Surrogate-model predictions

ML-predicted r²SCAN+rVV10 run on film of P63/mcm Ti5Si3(10-10) on P-3m1 Nd2O3(0001) (remark: this method failed a lab check: work of separation) finished: work of interfacial separation = 2.09 J/m²
ML-predicted r²SCAN+rVV10 run on I4/mcm Fe2B(001) on P63mc CuI(11-20) (remark: this method failed a lab check: work of separation) finished: work of interfacial separation = 1.27 J/m²
ML-predicted r²SCAN+rVV10 run on film of I4/mcm Mo5Si3(110) on P-4m2 InGaAs2(100) [zincblende (110)] (remark: this method failed a lab check: work of separation) finished: work of interfacial separation = 2.4 J/m²
ML-predicted r²SCAN+rVV10 run on film of R-3m CuInO2(01-12) on P-3m1 TiS2(0001) finished: work of interfacial separation = 0.68 J/m²
ML-predicted r²SCAN+rVV10 run on Pnma LaYO3(001) on R-3m KHoS2(10-14) finished: work of interfacial separation = 1.05 J/m²
ML-predicted r²SCAN+rVV10 run on film of Im-3m V(110) on P-43m Cu3TaS4(100) (remark: this method failed a lab check: work of separation) finished: work of interfacial separation = 2.47 J/m²
ML-predicted r²SCAN+rVV10 run on film of Cmcm HfGe2(010) on Cmcm La3TaO7(100) (remark: this method failed a lab check: work of separation) finished: work of interfacial separation = 1.03 J/m²
ML-predicted r²SCAN+rVV10 run on film of P21/m Pt6Si5(001) on R3m MoS2(0001) (remark: this method failed a lab check: work of separation) finished: work of interfacial separation = 0.83 J/m²
ML-predicted r²SCAN+rVV10 run on Pm-3m TlBr(110) on R3m BaTiO3(11-20) finished: work of interfacial separation = 0.9 J/m²
ML-predicted r²SCAN+rVV10 run on film of Fm-3m Cu(100) on Pnma ZrPtGe(100) finished: work of interfacial separation = 3.36 J/m²
ML-predicted r²SCAN+rVV10 run on film of P42/mnm MoO2(100) on Fm-3m NaH(100) (remark: this method failed a lab check: work of separation) finished: work of interfacial separation = 0.71 J/m²
ML-predicted r²SCAN+rVV10 run on film of Fm-3m Ir(111) on R-3m LaCuO2(01-12) (remark: this method failed a lab check: work of separation) finished: work of interfacial separation = 1.63 J/m²
ML-predicted r²SCAN+rVV10 run on film of P6222 NbGe2(10-10) on I4/m Zr5Te4(100) finished: work of interfacial separation = 1.15 J/m²
ML-predicted r²SCAN+rVV10 run on film of P4/nmm TaMoN(001) on Pm-3m YMg(100) finished: work of interfacial separation = 1.96 J/m²
ML-predicted r²SCAN+rVV10 run on Ga(010)/WB(112) (remark: this method has passed no lab check, and failed one on pairs that react) finished: work of separation (WoS) = 2.5 J/m²
ML-predicted r²SCAN+rVV10 run on film of Pm-3m HfRu(100) on Pm-3m YbIn(111) finished: work of interfacial separation = 3.81 J/m²
ML-predicted r²SCAN+rVV10 run on film of P42/nmc HfO2(100) on I41/a CaWO4(001) finished: work of interfacial separation = 0.86 J/m²
ML-predicted r²SCAN+rVV10 run on Pca21 ZrO2(100) on P-1 Ca2V2O7(101) finished: work of interfacial separation = 1.07 J/m²
ML-predicted r²SCAN+rVV10 run on R-3m RbLuSe2(10-14) on I4/mmm La2O2Te(103) finished: work of interfacial separation = 1.06 J/m²
ML-predicted r²SCAN+rVV10 run on film of P63/mcm Ti5Si3(10-10) on Cmc21 K2S3(100) (remark: this method failed a lab check: work of separation) finished: work of interfacial separation = 3.05 J/m²
ML-predicted r²SCAN+rVV10 run on film of Pm-3m CuAu3(111) on P42/mnm SnO2(101) (remark: this method failed a lab check: work of separation) finished: work of interfacial separation = 1.49 J/m²
ML-predicted r²SCAN+rVV10 run on NiAl(110)/Ti-ended Ti2AlC(0001) (remark: this method has passed no lab check, and failed one on pairs that react) finished: work of separation (WoS) = 4.23 J/m²
ML-predicted r²SCAN+rVV10 run on film of P-62m TaN(10-10) on Fm-3m K2SnCl6(111) (remark: this method failed a lab check: work of separation) finished: work of interfacial separation = 2.02 J/m²
ML-predicted r²SCAN+rVV10 run on film of P42/mnm MgH2(110) on Fm-3m Rb2PtCl6(100) finished: work of interfacial separation = 0.17 J/m²
ML-predicted r²SCAN+rVV10 run on film of Fd-3m LaRu2(100) on I4/mcm Cr5B3(001) finished: work of interfacial separation = 4.66 J/m²
ML-predicted r²SCAN+rVV10 run on film of I-42m V3S(110) on P4/nmm NaMgAs(001) (remark: this method failed a lab check: work of separation) finished: work of interfacial separation = 0.6 J/m²
ML-predicted r²SCAN+rVV10 run on film of C2/c BiO2(100) on Pm-3m BaZrO3(100) finished: work of interfacial separation = 0.67 J/m²
ML-predicted r²SCAN+rVV10 run on film of P63/mmc Ru(10-10) on R-3c InF3(11-20) (remark: this method failed a lab check: work of separation) finished: work of interfacial separation = 1.37 J/m²
ML-predicted r²SCAN+rVV10 run on R-3m As(0001) on P63/mmc NiSb(10-11) finished: work of interfacial separation = 1.18 J/m²
ML-predicted r²SCAN+rVV10 run on film of Pmmn TaNi3(001) on Pm-3m YPd3(111) finished: work of interfacial separation = 3.71 J/m²
ML-predicted r²SCAN+rVV10 run on Pm-3m NiAl(110) on Pna21 LiB3O5(100) (remark: this method failed a lab check: work of separation) finished: work of interfacial separation = 0.9 J/m²
ML-predicted r²SCAN+rVV10 run on film of Ibam V6Si5(010) on I4/mmm Gd2BiO2(001) finished: work of interfacial separation = 2.41 J/m²